Machine-learning estimates, not calculations

TaN in P-6m2, Se migration by the vacancy mechanism, WC-type, on Ta's site, paired with a vacancy of Ta by ML-predicted r2SCAN → activation energy for migration 3.71 eV
Al2O3, mobile interstitial N [+1], corundum by ML-predicted r2SCAN → activation energy for migration 2.59 eV
InGaZnO4 in P2/m, O at a Ga site beside Al replacing a Zn atom, an ordered alloy by estimated HSE06 (remark: shallow levels aren't counted) → charge transition level (+2/+1) below the conduction band minimum 1.19 eV
rhombohedral LaAlO3, Sn-on-La substitution and the Fe_i defect on neighbouring sites by ML-HSE06 (remark: shallow levels aren't counted) → transition level above valence band (+2/+1) 3.49 eV
3C-SiC, complex of the N interstitial and Mg at a site normally held by Si at nearest-neighbour separation by ML-HSE06 → neutral binding energy 2.6 eV
ZnSe in F-43m, Mn_Zn + V_Zn complex carrying total charge -1, zinc-blende by estimated r2SCAN → energy barrier for diffusion (excluding formation) 1.42 eV
β-Ga2O3 in C2/m, nearest-neighbour configuration of one Mg atom in place of a host Ga atom and the Nb_Ga substitutional defect by ML-estimated HSE06 → pair binding energy (Mg_Ga(-1) + Nb_Ga(0) → Mg_Ga–Nb_Ga(-1)) 0.06 eV
rock-salt TaC, Mg_Ta bound to a nearest-neighbour Ta vacancy by ML-r2SCAN → hopping barrier for long-range diffusion 4.5 eV
cubic BN, 1NN complex of In substituting for B with an extra F atom between lattice sites by ML-estimated HSE06 (remark: shallow levels aren't counted) → thermodynamic +1/0 level above the valence band 1.1 eV
bixbyite In2O3, Fe in place of one In atom next to an O atom at an interstitial site by surrogate HSE06 (remark: shallow levels aren't counted) → +2/+1 charge-state transition energy above the VBM 0.44 eV
HfSiO4 in I41/amd, complex of W in place of one Si atom and a missing Hf atom by ML-HSE06 → binding energy of the pair in charge state +2 0.75 eV
molybdenite (MoS2) in P63/mmc, Si-on-Mo substitution adjacent to F at a site normally held by S by ML-predicted HSE06 → reaction energy gain for F_S(0) + Si_Mo(-2) → F_S–Si_Mo(-2) 0.79 eV
monoclinic HfO2 in P21/c, complex of a C_Hf substitution and a K_Hf substitution by surrogate HSE06 → fixed-charge binding energy (q = +1) 2.29 eV
zircon (ZrSiO4), Y at a Si site beside a Be_Si substitution by ML-HSE06 (remark: shallow levels aren't counted) → ε(-1/-2) referenced to the valence band edge 2.2 eV
SiGe, ordered as zinc blende (the real alloy is random), substitutional indium on the germanium sublattice paired with sulfur substituting for germanium by estimated HSE06 → binding energy evaluated at the conduction band's bottom 0.34 eV
cubic Y2O3, B on Y's site next to C on O's site by ML-estimated HSE06 (remark: shallow levels aren't counted) → ε(+2/+1) above the valence band maximum 3.61 eV
zinc-blende InP in F-43m, C_i defect and the Sn-on-In substitution side by side by ML-HSE06 (remark: shallow levels aren't counted) → transition level above valence band (+1/0) 0.87 eV
MgO in Fm-3m, Lu_Mg substitutional defect with one Sc atom in place of a host Mg atom as its nearest neighbour by surrogate HSE06 → binding energy for Lu_Mg(+1) + Sc_Mg(+1) → Lu_Mg–Sc_Mg(+2) -0.48 eV
InGaAs2 in P-4m2, Cr interstitial, q = +3, ordered zinc-blende by estimated r2SCAN → migration energy 1.04 eV
zinc-blende GaAs, F-on-As substitution in the first coordination shell of Si on the Ga sublattice by ML-predicted HSE06 (remark: shallow levels aren't counted) → +3/+1 ionization level above the VBM 0.33 eV
C in Fd-3m, O on the C site next to a Pd atom occupying a C site by surrogate HSE06 (remark: shallow levels aren't counted) → +2/+1 level below the conduction band minimum 5.1 eV
LiTaO3 in R3c, mobile interstitial Sb carrying total charge +1, rhombohedral by ML-estimated HSE06 → migration barrier 1.12 eV
BAs, interstitial Pt, q = +2, zinc-blende by ML-estimated r2SCAN → migration barrier 1.79 eV
zinc-blende GaSb, substitutional Cl on the Sb site with Cl occupying one Sb site as its nearest neighbour by ML-estimated HSE06 → energy lowering upon pairing, Cl_Sb(+1) + Cl_Sb(+1) → Cl_Sb–Cl_Sb(+2) 0.75 eV
wurtzite AlN in P63mc, 1NN complex of one W atom in place of a host Al atom with a single Hf atom replacing Al by surrogate HSE06 (remark: shallow levels aren't counted) → E(-1/-2) − E_VBM 5.37 eV
wurtzite GaN, extra Cl atom between lattice sites and the V_Ga defect side by side by estimated HSE06 (remark: shallow levels aren't counted) → transition level below conduction band (0/-1) 1.75 eV
rutile GeO2, substitutional Ga on the Ge sublattice paired with Mg substituting for Ge by surrogate HSE06 → defect-pair binding energy for Ga_Ge(-1) + Mg_Ge(0) → Ga_Ge–Mg_Ge(-1) 0.34 eV
Ge, interstitial Sb in charge state 0, diamond-cubic by estimated r2SCAN → diffusion barrier 0.63 eV
wurtzite BeO in P63mc, Sc at a Be site next to a Ni atom at an interstitial site by estimated HSE06 (remark: shallow levels aren't counted) → transition level above valence band (+3/+2) 2.03 eV
α-quartz SiO2, Li_Si substitution beside a Ba_Si substitution by estimated HSE06 → binding energy (attraction positive) for Ba_Si(0) + Li_Si(-1) → Ba_Si–Li_Si(-1) 4.36 eV
tetragonal SrTiO3 in I4/mcm, Li on the Sr sublattice as a nearest neighbour of the W-on-Sr substitution by surrogate HSE06 (remark: shallow levels aren't counted) → +1/0 thermodynamic level (from VBM) 3.04 eV
zinc-blende AlAs in F-43m, nearest-neighbor pair of a missing As atom and Cd replacing an Al atom by surrogate HSE06 (remark: shallow levels aren't counted) → ε(0/-1) − E_V 1.66 eV